Estimated by a model fitted to DFT

ML-estimated r2SCAN+rVV10 gives Ca(110)/Nb$_{3}$Al$_{2}$C(110) an ideal work of separation of 2.21 J/m².
ML-estimated r2SCAN+rVV10 gives rhombohedral Al$_{2}$O$_{3}$(01$\bar{1}$2)/IrF$_{3}$(10$\bar{1}$1) an ideal work of separation of 1.72 J/m².
ML-estimated r2SCAN+rVV10 predicts that ZrCoBi(110)/DyCl$_{3}$(021) has an ideal work of separation of 0.91 J/m².
ML-estimated r2SCAN+rVV10 gives Pt$_{2}$B(0001)/V$_{3}$B$_{4}$(001) an ideal work of separation of 4.5 J/m².